Estimates for ideal, clean interfaces

When cubic NiMnSb(111) on cubic HoTl(110) is calculated with estimated r2SCAN+rVV10, the work per unit area to separate the interface into two free surfaces is 2.5 J/m².

We ran estimated r2SCAN+rVV10 on orthorhombic PtGe$_{2}$(110) on tetragonal SnF$_{4}$(001) (remark: this method failed a lab check: work of separation) and found that its work per unit area to separate the interface into two free surfaces is 0.3 J/m².

When orthorhombic Pt$_{2}$Ge$_{3}$(001) on tetragonal Ga$_{2}$Te$_{5}$(100) is calculated with estimated r2SCAN+rVV10 (remark: this method failed a lab check: work of separation), the work per unit area to separate the interface into two free surfaces is 0.7 J/m².

When Im-3m W(100) on P63/mmc Re(10-10) is calculated with estimated r2SCAN+rVV10, the work per unit area to separate the interface into two free surfaces is 5.8 J/m².

We ran estimated r2SCAN+rVV10 on zircon-type TbAsO$_{4}$(100) on tetragonal SnO$_{2}$(110) and found that its work per unit area to separate the interface into two free surfaces is 1.2 J/m².

When cubic PdCu$_{3}$(110) on rhombohedral ZnTiO$_{3}$(0001) is calculated with estimated r2SCAN+rVV10 (remark: this method failed a lab check: work of separation), the work per unit area to separate the interface into two free surfaces is 1.6 J/m².

We ran estimated r2SCAN+rVV10 on hexagonal Tc(0001) on CsCl-type PrCd(110) and found that its work per unit area to separate the interface into two free surfaces is 3.2 J/m².

When TiSi$_{2}$(001) (Fddd) on orthorhombic PtF$_{4}$(010) is calculated with estimated r2SCAN+rVV10 (remark: this method failed a lab check: work of separation), the work per unit area to separate the interface into two free surfaces is 4.2 J/m².

When I4/mmm In(110) on Fm-3m Na2S(111) is calculated with estimated r2SCAN+rVV10 (remark: this method failed a lab check: work of separation), the work per unit area to separate the interface into two free surfaces is 0.4 J/m².

We ran estimated r2SCAN+rVV10 on tetragonal NbAs(001) on tetragonal KInTe$_{2}$(211) (remark: this method failed a lab check: work of separation) and found that its work per unit area to separate the interface into two free surfaces is 1.9 J/m².

When orthorhombic Nb$_{2}$B$_{3}$(010) on L12 VIr$_{3}$(110) is calculated with estimated r2SCAN+rVV10, the work per unit area to separate the interface into two free surfaces is 5 J/m².

When monoclinic Pt$_{6}$Si$_{5}$(001) on C15 PrMg$_{2}$(110) is calculated with estimated r2SCAN+rVV10, the work per unit area to separate the interface into two free surfaces is 3.3 J/m².